ML-r²SCAN gives Cu$_{2}$Ti$_{7}$Ca$_{4}$Si$_{4}$N$_{17}$ (I4/mmm, #139) a negative ratio of transverse to axial strain of 0.251.
ML-r²SCAN gives Rh$_{6}$FeAs$_{4}$ (P$\bar{6}$m2, #187) a negative ratio of transverse to axial strain of 0.367.
ML-r²SCAN predicts that Al$_{4}$Sr$_{3}$Si$_{2}$ (C2/m, #12) has a negative ratio of transverse to axial strain of 0.179.
ML-r²SCAN+rVV10 gives W$_{14}$Mn$_{7}$Lu$_{2}$S$_{45}$ (P23, #195) a negative ratio of transverse to axial strain of 0.241.
ML-r²SCAN predicts that Pb$_{5}$B$_{6}$ (Cmmm, #65) has a negative ratio of transverse to axial strain of 0.295.
ML-r²SCAN predicts that Rh$_{5}$Co$_{4}$Zr (P4/m, #83) has a negative ratio of transverse to axial strain of 0.316.
ML-r²SCAN gives Mg$_{5}$Ti$_{4}$Sc (P4/mmm, #123) a negative ratio of transverse to axial strain of 0.245.
ML-r²SCAN gives MgY4P2 (Cmmm) a negative ratio of transverse to axial strain of 0.249.
ML-r²SCAN gives AlRhVMn (F$\bar{4}$3m, #216) a negative ratio of transverse to axial strain of 0.253.
ML-r²SCAN gives Zn$_{2}$RhBa (R$\bar{3}$m, #166) a negative ratio of transverse to axial strain of 0.343.
ML-r²SCAN predicts that Ag$_{2}$Pd$_{3}$NiLa$_{2}$ (P3m1, #156) has a negative ratio of transverse to axial strain of 0.353.
ML-r²SCAN gives ScVRhAl (F-43m) a negative ratio of transverse to axial strain of 0.272.